Estimates, from a fitted model

For each compound: ML-estimated highest zone-centre phonon frequency [cm⁻¹]; ML-estimated bulk modulus B [gigapascals]; ML-estimated volume per atom [Å³/atom]; ML-estimated rigidity modulus [gigapascals]; ML-estimated thermal conductivity [W/(cm K)]
Te3H4C7 3200 11 16.50 6.3 0.040
Na2PdBr6 250 16 28.6 5.8 0.010
SrMnV2O7 940 66 13.37 33.3 0.021
Sr4Cd2Bi2S2O15 1000 79 14.68 33.1 0.009
Y4ZnSe8 250 63 25.5 27.9 0.014
Eu2W3O8 690 150 13.05 73 0.039
Si0.32Ge0.68 430 80 21.7 57 0.43
GaH2Ru2O7 1600 180 9.40 73 0.045